Compound  Space group  Functional  Average electron effective mass [m_0]
GaMg<sub>2</sub>N<sub>4</sub>Ta  Pmn2<sub>1</sub>  ML-r2SCAN meta-GGA  0.78
F<sub>6</sub>O<sub>3</sub>Te<sub>2</sub>Zn<sub>2</sub>  P-1  ML-r2SCAN meta-GGA  1.74
BaO<sub>7</sub>Sc<sub>2</sub>Sm<sub>2</sub>  P4<sub>2</sub>/mnm  ML-r2SCAN meta-GGA  1.06
Ca<sub>2</sub>Cl<sub>10</sub>MnNaU  C2/m  ML-r2SCAN+rVV10  14.7
KFeSbF6  P3  ML-r2SCAN+U  1.97
HfSe<sub>4</sub>Sn  Cmc2<sub>1</sub>  ML-r2SCAN+rVV10  0.51
MgZnS2  Cm  ML-r2SCAN meta-GGA  0.244
C<sub>14</sub>H<sub>12</sub>Ag<sub>2</sub>N<sub>8</sub>O<sub>2</sub>  Aea2  ML-r2SCAN+rVV10  4.6
Bi<sub>4</sub>La<sub>4</sub>O<sub>16</sub>Zn<sub>3</sub>  P-1  ML-r2SCAN+rVV10  1.52
MnO<sub>6</sub>SrW  P2/c  ML-r2SCAN+U  5.2
Cl<sub>15</sub>Li<sub>2</sub>MnZr<sub>6</sub>  I4/mmm  ML-r2SCAN+rVV10  7.5
KTaTlF7  Amm2  ML-r2SCAN meta-GGA  4.6